cubic Co12Sr4Zn in Im-3m, #229 / ML-DFT-r2SCAN / lowest plasmon energy: 10.4 eV
orthorhombic Al6Tb3Th2Zr4 in Pmc21, #26 / ML-DFT-r2SCAN / √⟨v_F²⟩: 2.09 ×10⁵ m/s